ML estimates (not calculations).

AmGeO6Sr2 (space group P4/mmm, tetragonal)
functional: ML-DFT-HSE06
predicted energy band gap: 2.1 eV

InLaO6Sr3 (space group R-3c, rhombohedral)
functional: ML-DFT-r2SCAN
high-frequency dielectric constant: 3.9

Ag3Sn2Si3P6 (space group I-43m), Pd on Ag's site
functional: an ML model of the study of a defect (r²SCAN+rVV10, against HSE06's band edges)
remark: further charges may be stable
defect formation enthalpy at mid-gap E_F under the growth conditions most favourable to the defect: 0.3 eV

Ti3Pd7 (space group C2/m)
functional: ML-DFT-r2SCAN
predicted energy band gap: 0.0 eV

monolayer ZrNCl on Sn(100)
functional: ML-r²SCAN+rVV10
work per unit area to rigidly separate the interface: 0.3 J/m^2

GeS glass (atomic ratio Ge:S = 25:75)
functional: ML-r²SCAN+D3
remark: a learned potential made the glass
formation energy E_f: -0.2 eV atom⁻¹

Al-Ta-O-N glass (cation ratio Al:Ta = 61:39, N/(N+O) = 0.19)
functional: ML-DFT-r2SCAN
remark: a learned potential made the glass
DC dielectric constant: 14

a-Al2O3 covered by crystalline Ti3MoC4
functional: ML-DFT-r2SCAN
remark: a learned potential made the glass; this method failed a lab check
effective metal work function: 4.2 eV

F8GeS (space group R3m, rhombohedral)
functional: ML-DFT-HSE06
predicted energy band gap: 6.6 eV

crystalline Hf3Al on amorphous ZrO2
functional: ML-DFT-r2SCAN
remark: a learned potential made the glass; this method failed a lab check
effective metal work function: 3.6 eV

IrNi5Zn4 (space group P4/mmm, tetragonal)
functional: ML-DFT-r2SCAN
predicted energy band gap: 0.0 eV

monolayer PtTe2 on PtTe
functional: ML-r²SCAN+rVV10
work per unit area to rigidly separate the interface: 0.4 J/m^2

NiSn3Sr2(21-31) surface (space group R-3m, rhombohedral)
functional: ML-DFT-r2SCAN
work function Φ: 3.1 eV

SnBInOx glass (Sn:B:In = 57:25:18)
functional: ML-r²SCAN+rVV10
remark: a learned potential made the glass
modulus of elasticity in tension: 111 GPa

amorphous Al76Nb24 oxide
functional: ML-r²SCAN+rVV10
remark: a learned potential made the glass
modulus of elasticity in tension: 140 GPa

As4Ni3PdY2 (space group P-4m2, tetragonal)
functional: ML-DFT-r2SCAN
E_f: -0.9 eV atom⁻¹

Ga8Mg9O48Si12Sr3 (space group P1, triclinic)
functional: ML-DFT-HSE06
predicted energy band gap: 5.8 eV

Ba0.5Ca0.5Zr0.75Ge0.25O3/SrSnO3 on SrSnO3(001)
functional: an ML model of a dielectric-dependent hybrid with spin–orbit coupling
remark: this method failed a lab check
valence band offset of Ba0.5Ca0.5Zr0.75Ge0.25O3 with respect to SrSnO3: 0.2 eV

Cu3S2Se2Ta (space group Cmm2, orthorhombic), Ta_Cu
functional: ML-r²SCAN with HSE06 band edges
remark: further charges may be stable
acceptor level (1-/0) above E_v: 2.2 eV

Ga4PdRu2 (space group I4/mmm, tetragonal), V_Ru^0, Ru-rich
functional: ML-DFT-r2SCAN
defect formation energy: 1.0 eV

Os(0001) on Li3PO4(010) (lithiophosphate structure)
functional: ML-r²SCAN+rVV10 with HSE06 band edges
E_c − E_F at the interface: 4.3 eV

Cs7Fe3Mn7N16 (space group R3, rhombohedral)
functional: ML-DFT-r2SCAN
predicted energy band gap: 0.0 eV

Co3MgMn4Ni4O16 (space group P2_1/c, monoclinic)
functional: ML-r²SCAN+U
m_h: 5 m0

Ba2Li2O3 (space group I4/mmm, tetragonal)
functional: ML-DD-RSH-CAM with spin-orbit coupling
predicted energy band gap: 4.8 eV